Machine-learning estimates, not calculations

crystal  functional  remark  result
PbSe (100) [Fm$\bar{3}$m]/C (111) [Fd$\bar{3}$m] interface  ML-predicted r2SCAN+rVV10  -  ideal work of separation (W$_{sep}$) 2.34 J m-2
Hf(0001) on Ta-ended TaB2(0001) (aluminium diboride structure)  ML-predicted r2SCAN+rVV10  this method has passed no lab check, and failed one on pairs that react  separation work 4.8 J m-2
Ti$_5$Si$_3$ (10$\bar{1}$0) [P6$_3$/mcm]/YNiSb (110) [F$\bar{4}$3m] interface  ML-predicted r2SCAN+rVV10  this method failed a lab check: work of separation  ideal work of separation (W$_{sep}$) 2.9 J m-2
PbF$_2$ (110) (fluorite structure)–Pt (111) interface  ML-predicted r2SCAN+rVV10  this method failed a lab check: a work of adhesion's change between two substrates  separation work 0.68 J m-2
P4/mbm V3B2(201) on Pm-3m ScAl3(110)  ML-predicted r2SCAN+rVV10  -  ideal work of separation (W$_{sep}$) 3.57 J m-2
LuMg (100) [Pm$\bar{3}$m]/MgO$_2$H$_2$ (0001) [P$\bar{3}$m1] interface  ML-predicted r2SCAN+rVV10  this method failed a lab check: work of separation  ideal work of separation (W$_{sep}$) 0.8 J m-2
VRh$_3$ (110) [Pm$\bar{3}$m]/Rh (110) [Fm$\bar{3}$m] interface  ML-predicted r2SCAN+rVV10  -  ideal work of separation (W$_{sep}$) 6.48 J m-2
MgWO$_4$ (010) (wolframite structure)–Ce (111) interface  ML-predicted r2SCAN+rVV10  this method failed a lab check: a work of adhesion's change between two substrates  separation work 1.68 J m-2
Pnma SrZrO3(001) on Pm-3m Ca3SnO(100)  ML-predicted r2SCAN+rVV10  -  ideal work of separation (W$_{sep}$) 1.05 J m-2
MgCu$_2$ (111) [Fd$\bar{3}$m]/CaMg$_2$Bi$_2$ (0001) [P$\bar{3}$m1] interface  ML-predicted r2SCAN+rVV10  this method failed a lab check: work of separation  ideal work of separation (W$_{sep}$) 2 J m-2
Fe (110) [Im$\bar{3}$m]/TaSi$_2$ (10$\bar{1}$1) [P6$_4$22] interface  ML-predicted r2SCAN+rVV10  -  ideal work of separation (W$_{sep}$) 4.19 J m-2
Sr$_3$V$_2$O$_8$ (0001) [R$\bar{3}$m]/GaS (0001) [P6$_3$/mmc] interface  ML-predicted r2SCAN+rVV10  -  ideal work of separation (W$_{sep}$) 0.3 J m-2